Machine-learning estimates for real and hypothetical materials:

Zn (0001) bonded to OsB2 (210) by ML-r2SCAN+rVV10 -> spacing 1.33 Å
La (111) bonded to MgB2 (10−11) by ML-r2SCAN+rVV10 -> spacing 2.19 Å
Ce (111) bonded to Al2SiO5 (101) by ML-r2SCAN+rVV10 -> spacing 1.65 Å
Ru (0001) bonded to NiSi2 (111) by ML-r2SCAN+rVV10 -> spacing 1.87 Å
Zn (0001) bonded to diamond-structured C (111) by ML-r2SCAN+rVV10 -> spacing 2.64 Å
Sr(111) on YB6(111) (calcium hexaboride structure) by ML-r2SCAN+rVV10 -> spacing 2.24 Å
TiN(001) on Si-ended Ti3SiC2(0001) (312 MAX structure) by ML-r2SCAN+rVV10 -> spacing 2.22 Å
RuAl (110) bonded to Pd2Si (11−21) by ML-r2SCAN+rVV10 -> spacing 1.92 Å